{"compound": "P6_3/mmc Hf(10-11)/Pbca ZnAs(010) stack", "method": "ML-r2SCAN+rVV10 with HSE06 band edges", "remark": "this method failed a lab check", "electron barrier [eV]": 0.66}
{"compound": "Im-3m Fe(100)/C2/m CuNbO3(110) stack", "method": "ML-r2SCAN+rVV10 with HSE06 band edges", "remark": "this method failed a lab check", "electron barrier [eV]": 0.55}